Surrogate-model predictions

## 4H-SiC (P63mc), P on Si's site next to a vacancy of Si
ML-HSE06 results
binding energy (positive if they attract) (P_Si(+1) + v_Si(-4) → P_Si–v_Si(-3)): 1.92 eV

## θ-alumina, defect pair of C replacing O and a Be interstitial defect
estimated HSE06 results
binding energy (positive if they attract) (between neutral defects): 5.29 eV

## ferroelectric orthorhombic hafnium oxide, defect pair of C replacing O and Lu replacing Hf
ML-estimated HSE06 results
binding energy (positive if they attract) (C_O(+1) + Lu_Hf(-1) → C_O–Lu_Hf(0)): 0.39 eV

## HfZrO4 (Pc), Na on Hf's site next to interstitial Mn, an ordered alloy
surrogate HSE06 results
binding energy (positive if they attract) (Na_Hf(-3) + Mn_i(-1) → Na_Hf–Mn_i(-4)): -0.06 eV

## C (Fd-3m), vacancy of C next to interstitial Cu
ML-HSE06 results
binding energy (positive if they attract) (v_C(0) + Cu_i(+1) → v_C–Cu_i(+1)): 4.31 eV

## wurtzite aluminum nitride (P63mc, no. 186), defect pair of Mn replacing Al and Zr replacing Al
ML-HSE06 results
binding energy (positive if they attract) (Mn_Al(+1) + Zr_Al(+1) → Mn_Al–Zr_Al(+2)): -0.34 eV

## diamond cubic Si (Fd-3m), Ge on Si's site next to Mo on Si's site
ML-predicted HSE06 results
binding energy (positive if they attract) (between neutral defects): 0 eV

## IGZO (InGaZnO4) (P2/m, no. 10), defect pair of antisite Zn on the Ga sublattice and a Cr interstitial defect, atomically ordered alloy
ML-estimated HSE06 results
binding energy (positive if they attract) (Zn_Ga(-1) + Cr_i(+3) → Zn_Ga–Cr_i(+2)): 1.73 eV

## β-Si3N4 (P63/m), C on Si's site next to Sr on Si's site
ML-predicted HSE06 results
binding energy (positive if they attract) (C_Si(0) + Sr_Si(-2) → C_Si–Sr_Si(-2)): 1.38 eV

## beta-gallium oxide (C2/m, no. 12), defect pair of Hf replacing Ga and a Cu interstitial defect
ML-estimated HSE06 results
binding energy (positive if they attract) (Hf_Ga(+1) + Cu_i(+1) → Hf_Ga–Cu_i(+2)): -0.28 eV

## rhombohedral lanthanum aluminate, defect pair of Ge replacing Al and Zn replacing Al
ML-predicted HSE06 results
binding energy (positive if they attract) (Ge_Al(0) + Zn_Al(-1) → Ge_Al–Zn_Al(-1)): 0.07 eV

## diamond-cubic germanium (Fd-3m, no. 227), defect pair of a N substitutional and a Be interstitial defect
ML-predicted HSE06 results
binding energy (positive if they attract) (between neutral defects): 1.98 eV